Estimates from a network trained on simulations for possibly hypothetical materials (not simulated directly):

Formula  Space group  Case  Functional  Remark  Result
Gd2GeO5  Pnma  Nb atom occupying a Gd lattice site  ML-r²SCAN with HSE06 band edges  further charges may be stable  transition level above valence band (0/-1) 4.91 eV
In2AlTe3  C2/m  -  ML-HSE06  -  electronic permittivity 8.01